Task: estimate the ML-r2SCAN result for MgIrP(201) (Pnma).
Answer: surface energy 1.09 J m-2

Task: estimate the ML-r2SCAN+rVV10 result for Cd₇Sb₃O₂(110) (I4/mmm).
Answer: surface energy 0.47 J m-2

Task: estimate the ML-r2SCAN result for LuB₃O₆(011̄5) (R3c).
Answer: surface energy 0.83 J m-2

Q: What does ML-r2SCAN give for TiPd₃Cu(041) (Cmcm)?
A: The surface energy is 1.85 J m-2.